compound  space group  theory  result
Sc3Ir4Ga  Pmmm  ML-DFT-r2SCAN  longitudinal wave speed c$_{L}$ 4.90 km s⁻¹
Ba$_{5}$GeSb$_{2}$  Pnma  ML-r²SCAN+rVV10  atomisation energy per atom including spin-orbit effects 3.65 eV per atom
Ge$_{2}$La$_{3}$Mg  P$\bar{4}$m2  ML-r²SCAN+rVV10  ρλ product along the best axis 33.2 ×10⁻¹⁶ Ω m²
Y2Ru3Pd  R-3m  ML-DFT-r2SCAN  ρλ product along the best axis 14.9 ×10⁻¹⁶ Ω m²
Nb$_{2}$O$_{5}$(001) [C2/c]/HfSe$_{2}$(0001) [P$\bar{3}$m1] interface, coincidence cell 2  -  ML-r²SCAN+rVV10  interface dipole potential step ΔV 0.14 eV
Al$_{3}$Mo$_{2}$Ni$_{3}$Sc  Cm  ML-DFT-r2SCAN  average speed of sound 4.06 km s⁻¹
Sc3As2Te  Immm  ML-r²SCAN+rVV10  DOS at the Fermi level 0.340 per eV per atom
AlIr$_{5}$La$_{2}$PdTi$_{2}$  Pmmn  ML-DFT-r2SCAN  free-carrier plasma energy without interband screening 2.82 eV
AsS$_{5}$YZr  P$\bar{1}$  ML-r²SCAN+rVV10 and r²SCAN  effective mass of the hole polaron 1.49 m₀
CaF$_{4}$H$_{8}$N$_{2}$  P2$_{1}$/c  ML-r²SCAN+rVV10  elastic tensor component C$_{12}$ 30 GPa
Cr$_{3}$Hf$_{3}$Si$_{2}$  R32  ML-DFT-r2SCAN  DOS at the Fermi level 0.68 per eV per atom
P$_{4}$Pb$_{2}$S$_{2}$ScU  P2$_{1}$/c  ML-r²SCAN shifted to the HSE06 gap  direct optical absorption coefficient α at λ = 589 nm 13.7 per μm